Machine-learning estimates for known or invented materials.

| Formula | Symmetry | Method | States at the Fermi level [per eV per atom] |
|---|---|---|---|
| Sc<sub>3</sub>In<sub>2</sub>Hf | #123 | ML-DFT (r2SCAN) | 0.653 |